Crystal & Symmetry & Theory & B$_0$ [GPa] \\
\hline
Lu4Ru2RhPb3O16 & P222 & ML-r2SCAN & 158 \\